Ba3Ir(CN)3 [P63/m], O on N's site, in the growth that favours it most by ML-r2SCAN with HSE06 band edges (remark: further charges may be stable) => midgap formation energy 1.87 eV
cobalt thallium oxide (CoTlO3) [R32, no. 155], native Co interstitial, in the growth that favours it most by ML-r2SCAN with HSE06 band edges (remark: further charges may be stable) => midgap formation energy 1.27 eV
InAl3Sb4 [P-43m], Tb on In's site by an ML model of the study of a defect (r2SCAN+rVV10, against HSE06's band edges) (remark: further charges may be stable) => E_f(defect) at EF = (EV + EC)/2 for the most favorable chemical potentials 2.13 eV
rhodium tin sulfide (RhSnS) [P21/c, no. 14], F dopant on a S site, in the growth that favours it most by ML-r2SCAN with HSE06 band edges (remark: further charges may be stable) => midgap formation energy 1.70 eV